Estimated by a model fitted to DFT

Crystal; Symmetry; Case; Functional; Remark; Result
ZrO2; P21/c; Co migration by the interstitial mechanism, monoclinic, charge +2; surrogate r²SCAN; -; migration barrier 3.16 eV
wurtzite GaN; -; Se hopping between interstitial positions, charge state 0; estimated r²SCAN; -; migration barrier 1.25 eV
theta-Al₂O₃; C2/m, monoclinic; Cl–Y complex (Cl_O–Y_Al); ML-HSE; -; binding energy for Cl_O⁺¹ + Y_Al⁺¹ ⇌ (Cl_O–Y_Al)⁺² (> 0 is attractive) 0.16 eV
4H-SiC; -; vacancy-assisted diffusion of substitutional Ta on C sites, charge state -2; ML-HSE; -; migration barrier 4.11 eV
diamond-cubic Ge; Fd3̄m, cubic; Cd–O complex (Cd_Ge–Oᵢ); surrogate HSE; -; binding energy for Fermi level at the valence band maximum (> 0 is attractive) 0.1 eV
orthorhombic HfO₂; Pca2₁, orthorhombic; I–Zr complex (I_O–Zr_Hf); surrogate HSE; shallow levels aren't counted; E(-1/+1) - E_VBM 5.02 eV
zinc-blende InP; -; Sr–Co complex (Sr_In–Coᵢ); ML-estimated HSE; -; binding energy for Sr_In⁻¹ + Coᵢ⁺² ⇌ (Sr_In–Coᵢ)⁺¹ (> 0 is attractive) 0.86 eV
cubic Y₂O₃; -; C–Ge complex (C_O–Ge_Y); ML-HSE; shallow levels aren't counted; E(+1/+3) - E_VBM 3.01 eV
β-Ga₂O₃; C2/m, monoclinic; Ca–Lu complex (Ca_Ga–Lu_Ga); estimated HSE; shallow levels aren't counted; E(-1/0) - E_VBM 0.84 eV
wurtzite AlN; -; Sn–Cr complex (Sn_Al–Crᵢ); ML-HSE; -; binding energy for Sn_Al⁻¹ + Crᵢ⁰ ⇌ (Sn_Al–Crᵢ)⁻¹ (> 0 is attractive) 1.02 eV
α-quartz SiO₂; -; C–I complex (C_Si–I_O); ML-estimated HSE; -; binding energy for neutral pair from neutral constituents (> 0 is attractive) 1.97 eV
Si2N2O; Cmc21; B on Si's site next to Te on N's site; surrogate HSE; -; binding energy for B_Si⁻¹ + Te_N⁺¹ ⇌ (B_Si–Te_N)⁰ (> 0 is attractive) 1.96 eV